ML-DFT-r2SCAN gives CaIn2Ta4 (I4/mmm, no. 139) a spin-orbit-corrected cohesive energy E_coh of 5.31 eV/atom.

ML-DFT-r2SCAN gives GaCuSbO (P4/nmm, no. 129) a spin-orbit-corrected cohesive energy E_coh of 3.57 eV/atom.

ML-r²SCAN+rVV10 gives Ni5TeSe4 (I4, no. 79) a spin-orbit-corrected cohesive energy E_coh of 3.88 eV/atom.

ML-DFT-r2SCAN predicts that RhTmSiAl (P4mm, no. 99) has a spin-orbit-corrected cohesive energy E_coh of 5.26 eV/atom.

ML-r²SCAN+rVV10 predicts that Sr8La8BeTe24Rh7 (R3m, no. 160) has a spin-orbit-corrected cohesive energy E_coh of 4.44 eV/atom.

ML-DFT-r2SCAN gives Ag8GaSn2 (P-1) a spin-orbit-corrected cohesive energy E_coh of 2.87 eV/atom.

ML-DFT-r2SCAN gives Cu2NiSnS4 (I-4) a spin-orbit-corrected cohesive energy E_coh of 3.80 eV/atom.

ML-DFT-r2SCAN predicts that O3NbMg2 (Cmmm) has a spin-orbit-corrected cohesive energy E_coh of 5.71 eV/atom.

ML-DFT-r2SCAN predicts that Tm6Ni2Sn (Immm, no. 71) has a spin-orbit-corrected cohesive energy E_coh of 4.56 eV/atom.

ML-DFT-r2SCAN predicts that La5AuPd2 (I4/mcm, no. 140) has a spin-orbit-corrected cohesive energy E_coh of 4.54 eV/atom.

ML-DFT-r2SCAN predicts that La2RuSi3 (Fmmm, no. 69) has a spin-orbit-corrected cohesive energy E_coh of 5.44 eV/atom.

ML-DFT-r2SCAN predicts that TiAu6Si2 (P4/mmm, no. 123) has a spin-orbit-corrected cohesive energy E_coh of 4.11 eV/atom.

ML-DFT-r2SCAN predicts that CaPr2SnO6 (R3, no. 146) has a spin-orbit-corrected cohesive energy E_coh of 6.06 eV/atom.

ML-DFT-r2SCAN predicts that Ni2CoPtTe6 (R3, no. 146) has a spin-orbit-corrected cohesive energy E_coh of 3.27 eV/atom.

ML-DFT-r2SCAN predicts that RaBiO2F (P21/m) has a spin-orbit-corrected cohesive energy E_coh of 4.31 eV/atom.

ML-r²SCAN+rVV10 gives Sc4BiSb2 (I-42d, no. 122) a spin-orbit-corrected cohesive energy E_coh of 4.38 eV/atom.

ML-DFT-r2SCAN gives MoPtSn (F-43m, no. 216) a spin-orbit-corrected cohesive energy E_coh of 4.78 eV/atom.

ML-r²SCAN+rVV10 gives Cs3Ag3Sb2 (R-3m, no. 166) a spin-orbit-corrected cohesive energy E_coh of 2.60 eV/atom.

ML-DFT-r2SCAN predicts that FePt4Al3 (R-3m, no. 166) has a spin-orbit-corrected cohesive energy E_coh of 5.30 eV/atom.

ML-DFT-r2SCAN predicts that Ca2ZrIrO6 (P21/c) has a spin-orbit-corrected cohesive energy E_coh of 6.04 eV/atom.

ML-DFT-r2SCAN gives Sc3CoTe4PAu (Pca21, no. 29) a spin-orbit-corrected cohesive energy E_coh of 4.22 eV/atom.

ML-DFT-r2SCAN gives Mo2Sb7O18 (P-1, no. 2) a spin-orbit-corrected cohesive energy E_coh of 4.54 eV/atom.

ML-r²SCAN+rVV10 gives Y2PuTe (Fm-3m, no. 225) a spin-orbit-corrected cohesive energy E_coh of 4.38 eV/atom.

ML-DFT-r2SCAN gives Sc3Ta3ZnRuC6 (P-3, no. 147) a spin-orbit-corrected cohesive energy E_coh of 6.89 eV/atom.

ML-r²SCAN+rVV10 gives RbTl2CuO2 (Pnnm) a spin-orbit-corrected cohesive energy E_coh of 3.19 eV/atom.

ML-DFT-r2SCAN predicts that Ca2Pt2Ge (Fdd2, no. 43) has a spin-orbit-corrected cohesive energy E_coh of 4.62 eV/atom.

ML-DFT-r2SCAN predicts that Ta6Nb9Co5B20 (P-4, no. 81) has a spin-orbit-corrected cohesive energy E_coh of 7.02 eV/atom.

ML-DFT-r2SCAN predicts that Cr3Fe6Si6B (Immm, no. 71) has a spin-orbit-corrected cohesive energy E_coh of 4.73 eV/atom.

ML-DFT-r2SCAN predicts that Ti2ZnPt (P4/mmm, no. 123) has a spin-orbit-corrected cohesive energy E_coh of 4.61 eV/atom.

ML-DFT-r2SCAN gives Hf3Ta2Ti6Al5Ni12 (P4/mmm, no. 123) a spin-orbit-corrected cohesive energy E_coh of 5.29 eV/atom.

ML-DFT-r2SCAN predicts that Y5Sc2Ta6Ir2 (P2/m) has a spin-orbit-corrected cohesive energy E_coh of 5.98 eV/atom.

ML-DFT-r2SCAN predicts that Nb8Ni4MoIrC11 (P4/mmm, no. 123) has a spin-orbit-corrected cohesive energy E_coh of 6.93 eV/atom.